Estimated by a model fitted to DFT

* film of BaMg₂P₂ (0001) on NaF (100): estimated r²SCAN+rVV10 work of interfacial separation 0.53 J m⁻²
* I4/m Nb5Se4(100) on Pnma SrY2O4(001): estimated r²SCAN+rVV10 (remark: this method failed a lab check: work of separation) work of interfacial separation 0.94 J m⁻²
* film of TmAu (111) on LaB₆ (111): estimated r²SCAN+rVV10 work of interfacial separation 2.06 J m⁻²
* film of Sm₂O₂Se (011̄1) on ZnSe (110): estimated r²SCAN+rVV10 work of interfacial separation 0.49 J m⁻²
* film of Zr₂InN (0001) on ScCl₃ (0001): estimated r²SCAN+rVV10 (remark: this method failed a lab check: work of separation) work of interfacial separation 0.44 J m⁻²
* P63/mmc NbSe2(0001) on Fd-3m YIr2(111): estimated r²SCAN+rVV10 work of interfacial separation 2.39 J m⁻²
* film of BaNbO₃ (100) on Al (100): estimated r²SCAN+rVV10 work of interfacial separation 1.64 J m⁻²
* I4/mmm TiGa3(101) on P63/mmc Ru(10-10): estimated r²SCAN+rVV10 work of interfacial separation 4.39 J m⁻²